Estimates, from a fitted model

Columns: ML-estimated thermal conductivity λ [W/(m K)]; ML-estimated elastic modulus E [gigapascals]; ML-estimated melting point [kelvins]; ML-estimated thermal expansion coefficient [10⁻⁶/K]
CsScSe2 1.39 62 1575 16.9
magnesium germanium phosphide 21.5 87 1318 4.3
IrBi3 2.33 84 970 10.6
Sr2LaOsO6 2.02 131 2116 9.2
Cr11Ge8 2.38 174 1345 16.7
TaSe1.4Te0.6 5.1 63 1504 10.9
Li3DyAs1.95P0.05 2.72 104 1619 17.7
Cs4SnCl6 0.333 15.1 783 35.7
K5NbPdSe6 0.70 25.5 997 29.3
K0.7Na0.3F 4.11 48.4 1056 32.8
LiBr0.9Cl0.1 1.27 40.4 801 48.6
Fe1.5Mn1.5Sn0.62Sb0.38 4.88 130 1304 17.1
Sr0.3Cd0.7F2 1.90 77 1368 18.3
CsLaTi2S6 (R-3c) 0.54 52 1400 20.9
Fe2PdBr8 1.34 19.2 517 23.2
Cd9P2Cl12 0.85 33.9 848 23.1
Ce3Cd2Sb6 2.50 77 1508 14.5
YbMg2Zn2 44.4 58 895 20.1
LiScSe2 (Pna21) 2.58 76 1580 17.5
Al4Rh3 45.1 226 1810 10.0
LaBiSe2S 0.99 63 1373 14.3
V1.7Cr0.3O5 2.68 86 1001 13.8
Ba3SeO5Cl2 1.19 46.4 1312 22.6
Zr3Sb4Ru3 3.87 169 1937 9.7